Machine-learning estimates, not calculations

LaCuOS(001) on an YOF(01-12) substrate was studied in surrogate r2SCAN+rVV10, where its interface separation energy equals 0.8 J m⁻².
Zr5Te6(11-20) on a TmAu(110) substrate was studied in surrogate r2SCAN+rVV10, where its interface separation energy equals 1.7 J m⁻².
Within surrogate r2SCAN+rVV10, BaS(100) on a RbCaF3(100) substrate is found to have an interface separation energy of 1 J m⁻².
CuInO2(01-12) on a rhombohedral Al2O3(01-12) substrate was studied in surrogate r2SCAN+rVV10, where its interface separation energy equals 1.2 J m⁻².